Estimated by a model fitted to DFT

ML-estimated HSE predicts that P on Al's site next to Si on Al's site in wurtzite AlN [P63mc] has a pairing energy for (P(Al)-Si(Al))³⁺ from P(Al)²⁺ + Si(Al)⁺ (energy released on pairing) of -1.13 eV.
ML-estimated HSE predicts that a pair made of interstitial Mn and Zr-site Al in monoclinic zirconia [P2₁/c] (remark: shallow levels aren't counted) has an E(3+/2+) - E_VBM of 1.59 eV.
estimated HSE gives a pair made of interstitial N and Ti-site Cu in rutile titanium dioxide a pairing energy for Fermi level in the middle of the gap (energy released on pairing) of 0.82 eV.
ML-estimated HSE gives a pair made of interstitial Be and Cu-site Fe in cuprite (cuprous oxide) a pairing energy for (Fe(Cu)-Beᵢ)³⁺ from Fe(Cu)⁺ + Beᵢ²⁺ (energy released on pairing) of -1.01 eV.
ML-predicted HSE gives a pair made of Zn-site Y and Zn-site Be in sphalerite (zinc sulfide) (remark: shallow levels aren't counted) an E(+/−) - E_VBM of 3.19 eV.
ML-predicted HSE predicts that As on Ge's site next to Ba on Ge's site in rutile GeO2 [P42/mnm] has a pairing energy for (As(Ge)-Ba(Ge))⁺ from As(Ge)⁺ + Ba(Ge)⁰ (energy released on pairing) of 0.65 eV.
ML-HSE predicts that a pair made of B-site W and N-site S in hexagonal boron nitride has a pairing energy for (S(N)-W(B))²⁺ from S(N)⁺ + W(B)⁺ (energy released on pairing) of -0.44 eV.
surrogate HSE predicts that a pair made of interstitial Be and a substitutional P dopant in cubic diamond (carbon) has a pairing energy for (P(C)-Beᵢ)⁰ from P(C)⁰ + Beᵢ⁰ (energy released on pairing) of 0.84 eV.
ML-estimated HSE gives a pair made of Zr-site Y and Zr-site Na in ordered Hf₀.₅Zr₀.₅O₂ [Pc] (compositionally ordered alloy) a pairing energy for Fermi level in the middle of the gap (energy released on pairing) of -0.42 eV.
estimated HSE predicts that a pair made of O-site S and Mg-site P in magnesium oxide [Fm-3m] has a pairing energy for neutral defects (energy released on pairing) of 1.22 eV.
surrogate HSE predicts that a pair made of Si-site Y and Si-site As in disilicon dinitride oxide [Cmc2₁] (remark: shallow levels aren't counted) has an E(+/0) - E_VBM of 0.73 eV.
surrogate HSE predicts that Cd on Si's site next to Cd on Si's site in alpha-quartz SiO2 [P3221] has a pairing energy for (Cd(Si)-Cd(Si))⁴⁻ from Cd(Si)²⁻ + Cd(Si)²⁻ (energy released on pairing) of -2.44 eV.
surrogate HSE gives interstitial Cu next to interstitial Ni in zinc-blende ZnSe [F-43m] a pairing energy for (Cuᵢ-Niᵢ)⁺ from Cuᵢ⁺ + Niᵢ⁰ (energy released on pairing) of 0.25 eV.
estimated HSE gives a pair made of a Zn vacancy and Zn-site Ag in sphalerite zinc telluride (remark: shallow levels aren't counted) an E(2−/3−) - E_VBM of 1 eV.
ML-predicted HSE gives a pair made of a native S interstitial and interstitial K in 2H-tungsten disulfide a pairing energy for Fermi level in the middle of the gap (energy released on pairing) of 0.22 eV.
ML-HSE gives a pair made of interstitial Cu and interstitial Cu in baddeleyite-type hafnium oxide a pairing energy for Fermi level in the middle of the gap (energy released on pairing) of 0.14 eV.